Machine-learning estimates, not calculations

Crystal, Theory, Remark, Interfacial work of separation [J/m^2]
P6/mmm YB2(10-10) on Pm-3m NdHg(100), ML-r2SCAN+rVV10, -, 3.9
hexagonal TiSe(10-10) on wolframite InNbO4(11-1), ML-r2SCAN+rVV10, this method failed a lab check: work of separation, 1.5
L21 Co2FeAl(110) on cubic Mo3Ge(110), ML-r2SCAN+rVV10, -, 4.7
tetragonal Sn(101) on hexagonal SrAs(10-10), ML-r2SCAN+rVV10, this method failed a lab check: work of separation, 1.1
cubic InSb(100) on cubic RbCaF3(100), ML-r2SCAN+rVV10, -, 0.6
cubic RuAl(100) on tetragonal Ta2Si(101), ML-r2SCAN+rVV10, -, 6.2
P-6m2 TaN(11-20) on P21/c LaTaO4(001), ML-r2SCAN+rVV10, this method failed a lab check: work of separation, 1.7
rhombohedral RbLaSe2(10-14) on c-BN(110), ML-r2SCAN+rVV10, -, 0.4
C15 PrMg2(111) on cubic ZrO2(111), ML-r2SCAN+rVV10, this method failed a lab check: work of separation, 1.3
fcc Cu(111) on A15 Cr3Si(100), ML-r2SCAN+rVV10, -, 3.7
Pd(111) on V2C(110) (ζ-Fe2N structure), ML-r2SCAN+rVV10, "this method has passed no lab check, and failed one on pairs that react", 4.5
Au(111)/Al2SiO5(001), ML-r2SCAN+rVV10, this method failed a lab check: a work of adhesion's change between two substrates, 0.7